A fitted model's guesses for known or invented materials

| Crystal | Symmetry | System | Functional | Result |
|---|---|---|---|---|
| La3Ga13O24 | #5 | at 300 kelvin | ML-r2SCAN meta-GGA | median speed (heat carriers) 2.82 km/s |
| Sr4Mg3Ir | P4/mmm | - | ML-r2SCAN meta-GGA | colour CIELAB (L*) 78.4 |
| Y8NP3Se4 | #166 | - | ML-r2SCAN meta-GGA | colour CIELAB (L*) 48.6 |
| Zr6Mn2Au | #71 | - | ML-r2SCAN meta-GGA | universal anisotropy index 0.261 |